Estimates, from a fitted model

For each compound: ML-estimated highest phonon frequency [cm⁻¹]; ML-estimated atomic volume [Å³]
MgAgO2 (magnesium silver oxide): 580 11.26
Ba2NiSO6: 1100 13.95
YbSbSe4: 230 26.3
Na2Ga2Te2SO11: 1100 13.17
DyIO4: 770 14.60
NdGdO3 (neodymium gadolinium oxide): 590 14.96
NbMoS4: 440 18.35
TcH2CO3Cl3: 2800 16.85
Hg0.97Cd0.03Te (mercury cadmium telluride): 140 33.6
CsTa(TiO3)3: 940 14.39
NaBr0.8F0.2: 190 23.9
Cs2Mn3NiO8: 710 15.33
BiCoTe3 (bismuth cobalt telluride): 210 27.5
SiNiSO6: 1300 10.61
Li2In2I6 (lithium indium iodide): 290 35.7
MnGeTe3: 290 28.5